{"formula": "tetragonal In₅AuSe₄S₄", "sg": "P-42m", "xc": "ML-r²SCAN+rVV10, quasi-harmonic to first order", "mean linear thermal expansion coefficient at 300 K from r2SCAN [10⁻⁶/K]": 6}
{"formula": "Ni2B", "sg": "I4/mcm", "xc": "ML-r2SCAN", "αV/3 at 300 K [10⁻⁶/K]": 10}
{"formula": "hexagonal AgLi₂₆Sb₉", "sg": "P6₃/mcm", "xc": "ML-r²SCAN+rVV10, quasi-harmonic to first order", "mean linear thermal expansion coefficient at 300 K from r2SCAN [10⁻⁶/K]": 24}
{"formula": "tetragonal Cu₇La₂₄SiN₂₂", "sg": "P4/mmm", "xc": "ML-r²SCAN+rVV10, quasi-harmonic to first order", "mean linear thermal expansion coefficient at 300 K from r2SCAN [10⁻⁶/K]": 9}
{"formula": "trigonal ZnNb₂As₃P₃O₂₁", "sg": "P3", "xc": "ML-r2SCAN", "αV/3 at 300 K [10⁻⁶/K]": 6}
{"formula": "MgBe3TeSe3", "sg": "R3m", "xc": "ML-r²SCAN+rVV10, quasi-harmonic to first order", "mean linear thermal expansion coefficient at 300 K from r2SCAN [10⁻⁶/K]": 7}
{"formula": "hexagonal In₈SiSn₃S₂₀", "sg": "P6₃/mmc", "xc": "ML-r²SCAN+rVV10, quasi-harmonic to first order", "mean linear thermal expansion coefficient at 300 K from r2SCAN [10⁻⁶/K]": 9}
{"formula": "tetragonal Re₂Mo₃Ba₃Cs₂O₂₀", "sg": "I4₁/a", "xc": "ML-r²SCAN, quasi-harmonic to first order", "mean linear thermal expansion coefficient at 300 K from r2SCAN [10⁻⁶/K]": 17}